A fitted model's guesses for materials that may not exist (not first-principles results).

We ran ML-r²SCAN+rVV10 on CsLi2Br3(110) surface (space group #63) (from the bulk band edges) and found that its IP is 6.41 eV.
When La2GaO3F(311) surface (space group #16) (from the bulk band edges) is calculated with ML-DFT-HSE06, the IP is 3.83 eV.